Surrogate-model predictions for materials that may not exist (not first-principles results)

Within ML-r2SCAN meta-GGA, Sc3Mn7B2 (R-3m) is found to have an unscreened plasma frequency of 1.8 eV.
Within ML-r2SCAN+rVV10, a (101)-oriented zircon-type NdVO$_{4}$ surface (from the bulk band edges) (remark: 4f levels left out) is found to have an E$_{vac}$ − E$_{VBM}$ of 5.8 eV.
Within ML-r2SCAN meta-GGA, a (311)-oriented Sc$_{2}$AgAl surface (Fm-3m) is found to have a surface energy of 1.5 J/m².
Na$_{4}$MgWO$_{6}$ (C2) (temperature: 300) was studied in ML-r2SCAN meta-GGA, where its direction-averaged phonon thermal conductivity of the isotopically pure crystal at 300 K from the Boltzmann transport equation with r2SCAN equals 4 W/m·K.
Within ML-r2SCAN meta-GGA, the (20-1) surface of LiScU2O4Cl8 (C2) is found to have a surface energy of 0.1 J/m².
ML PdSe$_{2}$ in contact with W(111) was studied in ML-r2SCAN+rVV10, where its unrelaxed work of adhesion equals 5.6 J/m².
Within ML-r2SCAN meta-GGA, a (110)-oriented Ra$_{2}$PbTiO$_{6}$ surface (Fm-3m) is found to have an E$_{vac}$ − E$_{VBM}$ of 6.0 eV.
Within ML-BEEF-vdW, on RPBE's structures, a (001)-oriented Fe$_{7}$ZrB$_{16}$ surface (Pmma) is found to have an E$_{ads}$(H) from BEEF-vdW of -0.3 eV.